Approximate values: calculated results with some random noise added.

For the binding energy (positive if they attract) (between neutral defects) of La_{Zr}–Y_{Zr} in HfO4Zr (Pc, ordered alloy), approximate HSE yields about 0.4 eV.
With exchange and correlation described by approximate r²SCAN, the vacancy formation energy for Cu migration by the vacancy mechanism in Ru (P63/mmc, hcp, on Ru's site, paired with a vacancy of Ru) is about 2.5 eV.
As for Pd in Ag at 450 K, the free energy of segregation to grain boundaries with approximate r²SCAN comes out at about 0.08 eV.
What does approximate r²SCAN give for the segregation energy per defect of the Ir Σ5(210) grain boundary with substitutional P at the tight site? -1.87 eV.
For BN/WSe2 bilayer (remark: this method failed a lab check: barrier for holes), we find the approximate r2SCAN+rVV10 with HSE06 band edges hole barrier from the lower sheet into the upper to be 1.38 eV.
For the conduction offset (film less substrate) of a CdCl2(0001)/CaMoO4(112) stack, approximate r2SCAN+rVV10 with HSE06 band edges yields -0.33 eV.
